Formula  Method  Remark  Result
a-La₀.₈Hf₀.₂O₁.₃₇N₀.₁₅/InGaP₂ interface  ML-r2SCAN with hybrid band edges  a learned potential made the glass; this method failed a lab check  electron barrier from InGaP₂ into La₀.₈Hf₀.₂O₁.₃₇N₀.₁₅ 1.68 eV
a-Zr₀.₆Sn₀.₄O₂/Si interface  ML-r2SCAN with hybrid band edges  a learned potential made the glass; this method failed a lab check  electron barrier from Si into Zr₀.₆Sn₀.₄O₂ 0.24 eV
a-Zn₂Y₂O₅/4H-SiC interface  ML-r2SCAN with hybrid band edges  a learned potential made the glass; this method failed a lab check  electron barrier from 4H-SiC into Zn₂Y₂O₅ -0.91 eV
amorphous Ga0.8Zr0.2O1.6 on InGaAs2  ML-r2SCAN with hybrid band edges  a learned potential made the glass; this method failed a lab check  electron barrier from InGaAs₂ into Ga₀.₈Zr₀.₂O₁.₆ 1.22 eV
a-TbS₁.₂₉N₀.₁₄/GaN interface  ML-r2SCAN with hybrid band edges  a learned potential made the glass; this method failed a lab check; 4f levels left out  electron barrier from GaN into Tb₁S₁.₂₉N₀.₁₄ 0.80 eV
a-ScBO₃/GaN interface  ML-r2SCAN with hybrid band edges  a learned potential made the glass; this method failed a lab check  electron barrier from GaN into ScBO₃ 2.89 eV
a-Al₀.₆Hf₀.₄O₁.₇/Si₃Ge interface  ML-r2SCAN with hybrid band edges  a learned potential made the glass; this method failed a lab check  electron barrier from Si₃Ge into Al₀.₆Hf₀.₄O₁.₇ 1.94 eV
a-La₀.₉Mg₀.₁O₁.₄₅/Ge interface  ML-r2SCAN with hybrid band edges  a learned potential made the glass; this method failed a lab check  electron barrier from Ge into La₀.₉Mg₀.₁O₁.₄₅ 2.78 eV
a-Si₀.₉Hf₀.₁O₂/SiGe interface  ML-r2SCAN with hybrid band edges  a learned potential made the glass; this method failed a lab check  electron barrier from SiGe into Si₀.₉Hf₀.₁O₂ 3.52 eV
a-Sc₀.₈La₀.₂O₁.₅/SiGe interface  ML-r2SCAN with hybrid band edges  a learned potential made the glass; this method failed a lab check  electron barrier from SiGe into Sc₀.₈La₀.₂O₁.₅ 2.14 eV
a-P₀.₉B₀.₁O₂.₄/GaN interface  ML-r2SCAN with hybrid band edges  a learned potential made the glass; this method failed a lab check  electron barrier from GaN into P₀.₉B₀.₁O₂.₄ 4.87 eV
a-Sn₀.₈N₀.₂O₂.₁/GaN interface  ML-r2SCAN with hybrid band edges  a learned potential made the glass; this method failed a lab check  electron barrier from GaN into Sn₀.₈N₀.₂O₂.₁ -0.85 eV
amorphous Ge0.9Al0.1O1.95 on 4H-SiC  ML-r2SCAN with hybrid band edges  a learned potential made the glass; this method failed a lab check  electron barrier from 4H-SiC into Ge₀.₉Al₀.₁O₁.₉₅ 0.08 eV
a-SiO₀.₈N₀.₈/In₂AsP interface  ML-r2SCAN with hybrid band edges  a learned potential made the glass; this method failed a lab check  electron barrier from In₂AsP into Si₁O₀.₈N₀.₈ 3.89 eV
a-Ta₀.₉La₀.₁O₂.₄/GaN interface  ML-r2SCAN with hybrid band edges  a learned potential made the glass; this method failed a lab check  electron barrier from GaN into Ta₀.₉La₀.₁O₂.₄ 1.35 eV
amorphous Nb0.7Y0.3O2.2 on Si3Ge  ML-r2SCAN with hybrid band edges  a learned potential made the glass; this method failed a lab check  electron barrier from Si₃Ge into Nb₀.₇Y₀.₃O₂.₂ 0.61 eV